compound; functional; remark; electron barrier [eV]
monolayer α-In2Se3 (octahedral In down) on Ir(111); ML-r2SCAN+rVV10 with HSE06 band edges; this method failed a lab check; -0.28
monolayer WS2 on Cu(100); ML-r2SCAN+rVV10 with HSE06 band edges; this method failed a lab check; 0.64
monolayer α-In2Se3 (octahedral In down) on W(100); ML-r2SCAN+rVV10 with HSE06 band edges; this method failed a lab check; 0.07
1L PtSe₂ contacted by TiN(100); ML-r2SCAN+rVV10 with HSE06 band edges; this method failed a lab check; 0.49
1L HfS₂ contacted by Hf(10-10); ML-r2SCAN+rVV10 with HSE06 band edges; this method failed a lab check; 0.47
1L α-In₂Se₃ (octahedral In down) contacted by In(101); ML-r2SCAN+rVV10 with HSE06 band edges; this method failed a lab check; -0.55
1L MoSi₂N₄ contacted by NbC(100); ML-r2SCAN+rVV10 with HSE06 band edges; this method failed a lab check; 0.05
1L PtTe₂ contacted by Cd(0001); ML-r2SCAN+rVV10 with HSE06 band edges; this method failed a lab check; 0.54
monolayer ZrSe2 on Tl(0001); ML-r2SCAN+rVV10 with HSE06 band edges; this method failed a lab check; 0.21
1L antimonene contacted by Sn(100); ML-r2SCAN+rVV10 with HSE06 band edges; this method failed a lab check; 0.74
1L PtSe₂ contacted by IrTe₂; ML-r2SCAN+rVV10 with HSE06 band edges; this method failed a lab check; 0.81
monolayer BiOCl on Co(0001); ML-r2SCAN+rVV10 with HSE06 band edges; this method failed a lab check; -0.31
1L BiOCl contacted by Sb(0001); ML-r2SCAN+rVV10 with HSE06 band edges; this method failed a lab check; -0.04
monolayer MoSe2 on MoSi2(110); ML-r2SCAN+rVV10 with HSE06 band edges; this method failed a lab check; 0.55
1L TiS₃ contacted by MoSi₂(110); ML-r2SCAN+rVV10 with HSE06 band edges; this method failed a lab check; 0.16
1L WSSe (Se side down) contacted by CoSi₂(111); ML-r2SCAN+rVV10 with HSE06 band edges; this method failed a lab check; 1.68
monolayer PtS2 on Cu(100); ML-r2SCAN+rVV10 with HSE06 band edges; this method failed a lab check; 1.03
1L PtTe₂ contacted by ZrSiSe; ML-r2SCAN+rVV10 with HSE06 band edges; this method failed a lab check; 0.92
1L ZrS₂ contacted by VTe₂; ML-r2SCAN+rVV10 with HSE06 band edges; this method failed a lab check; 0.27
1L SnO contacted by Ca₂N; ML-r2SCAN+rVV10 with HSE06 band edges; this method failed a lab check; 1.60
1L HfS₂ contacted by Rh(111); ML-r2SCAN+rVV10 with HSE06 band edges; this method failed a lab check; 0.55
1L MoSSe (S side down) contacted by Fe(100); ML-r2SCAN+rVV10 with HSE06 band edges; this method failed a lab check; 0.54
monolayer ZrS2 on TiS2; ML-r2SCAN+rVV10 with HSE06 band edges; this method failed a lab check; 0.86
1L SnSe contacted by Sn(101); ML-r2SCAN+rVV10 with HSE06 band edges; this method failed a lab check; 0.74